Estimates, from a fitted model

Columns: ML-estimated bulk modulus B [GPa]; ML-estimated formation energy [eV/atom]; ML-estimated atomic volume Ω [Å³ per atom]; ML-estimated hardness [HV]
SbCa2O4, 120 -2.7 13.28 653
Er1 P12 Ru4, 180 -0.66 15.09 1173
Ni3 O2 S2 Sr2, 74 -1.6 15.31 449
Hf3 O12 Pr4, 160 -3.9 13.91 1037
Hf0.4Zr0.6N0.97, 240 -2.0 11.88 1987
Sc3SbO7, 180 -3.2 11.53 1146
Ga2Fe3Si3O12, 170 -2.4 9.87 1297
monoclinic O7 Ru1 W1 Zn2 (P2_1, monoclinic), 140 -1.8 11.29 789
Cu2 Na4 O5, 56 -1.3 12.90 333
orthorhombic fluorine (F) (Cmce, orthorhombic), 3.9 -0.22 15.27 55
Zn0.9Co0.1Te, 47 -0.51 27.7 169
yttrium sesquiselenide (Y2Se3), 55 -2.1 27.8 281
hexagonal Co1 Os4 (P6_3/mmc, hexagonal), 360 0.01 13.40 734
Bi12 Co4 La1, 68 -0.09 25.4 248
Co1 Fe1 Ti1, 180 -0.33 12.68 921
Ni8Al, 190 -0.20 11.14 294